Task: estimate the ML-r2SCAN+D4 result for the (01-18) surface of GeBr2 [R-3m].
Answer: VBM depth below vacuum 6.27 eV

Task: estimate the ML-r²SCAN result for a (001) slab of Zn₃Ca₂Te₅ [C2, no. 5].
Answer: VBM depth below vacuum 5.64 eV